Task: estimate the ML-r²SCAN+rVV10 result for BaYAgTe3 in P2_1/m.
Answer: CBM effective mass 0.42 mₑ

Q: What does ML-r²SCAN give for AlMo4Te4Se4 in F-43m?
A: The CBM effective mass is 10.8 mₑ.

Task: estimate the ML-r²SCAN+rVV10 result for CsSr2YSe4 in P2/m.
Answer: CBM effective mass 0.48 mₑ

Task: estimate the ML-r²SCAN+rVV10 result for Ca2Mg2NpS6 in I4/mmm.
Answer: CBM effective mass 7.3 mₑ

Task: estimate the ML-r²SCAN+rVV10 result for C15H14FScCl4 in Pc.
Answer: CBM effective mass 9.4 mₑ

Q: What does ML-r²SCAN+U give for PtInWO6 in P42nm?
A: The CBM effective mass is 1.80 mₑ.

Q: What does ML-r²SCAN give for sodium tetratitanate in P2/c?
A: The CBM effective mass is 6.3 mₑ.

Task: estimate the ML-r²SCAN+U result for Cs2MnP2O7 in Pnma.
Answer: CBM effective mass 0.49 mₑ

Q: What does ML-r²SCAN+rVV10 give for Cs2SrI4 in Pbam?
A: The CBM effective mass is 0.42 mₑ.

Q: What does ML-r²SCAN+rVV10 give for Na7O2F3 in I4/mmm?
A: The CBM effective mass is 0.48 mₑ.

Task: estimate the ML-r²SCAN+rVV10 result for ScLiTe2 in P-42_1m.
Answer: CBM effective mass 0.79 mₑ

Task: estimate the ML-r²SCAN result for Ba2ZnO3 in Immm.
Answer: CBM effective mass 0.53 mₑ